Predictions of a model fitted to DFT for known or invented materials (not first-principles results).

formula & method & remark & work of separation [J/m²] \\
\hline
Cmcm Hf3AlN(001) on Fd-3m LiZn(110) & ML-r2SCAN+rVV10 & this method failed a lab check & 2.29 \\